Machine-learning estimates for materials that may not exist (not calculations).

ML-r²SCAN+U run on triclinic Sn4TiZrO12 (P1) finished: hole mass = 2.52 m_e
ML-r²SCAN+rVV10 run on monoclinic PuK2Se3 (C2/m) finished: hole mass = 3.3 m_e
ML-HSE06 with spin-orbit coupling where it matters, over all directions run on monoclinic Mo2Ni3O9 (C2/c) finished: electron effective mass = 6.7 electron masses
ML-r²SCAN with HSE06 band edges run on CrSi/Si(001) metal-semiconductor junction, with Ga segregated at the interface (remark: this method failed a lab check) finished: electron barrier = 0.64 eV
ML-r²SCAN+rVV10 run on monoclinic UAu2Rb2Te4 (C2/m) finished: predicted band gap = 0.29 eV
ML-HSE06 run on ThGeO4 (I41/a), interstitial O (remark: further charges may be stable) finished: transition level above valence band (+1/0) = 1.12 eV
ML-r²SCAN run on film of Pb3Ca on a-SiO2 (remark: a learned potential made the glass) finished: unrelaxed work of separation = 0.89 J/m²
ML-r²SCAN run on Hf6ZnIn (P4/mmm) finished: plasma frequency = 3.30 eV
ML-r²SCAN run on double perovskite IrMgPr2O6 (remark: without LO-TO splitting) finished: highest zone-center phonon = 676 cm⁻¹
ML-r²SCAN run on hexagonal Ni12Tm2P7 (P-6) finished: bulk modulus = 189 GPa
ML-r²SCAN run on tetragonal Mn4CaB4 (P4_2/n) finished: plasma frequency = 1.45 eV
ML-r²SCAN+rVV10 run on tetragonal In2TlKTeS3 (P4/mbm) finished: predicted band gap = 1.68 eV
ML-r²SCAN+rVV10 run on monoclinic La2SiO5(010) on trigonal SiO2(01-11) (remark: this method failed a lab check) finished: work of separation = 1.84 J/m²
ML-r²SCAN with HSE06 band edges run on triclinic TiZr7O16 (P1), Ti(i) defect, in the growth regime where the defect forms most readily (remark: further charges may be stable) finished: formation energy with Fermi level in mid gap = -0.70 eV
ML-r²SCAN+rVV10 run on rhombohedral Ge9Sn2Te8 (R-3m) finished: formation energy = -0.05 eV per atom
ML-r²SCAN+U run on orthorhombic Mo3AlO6 (Iba2) finished: bulk modulus = 188 GPa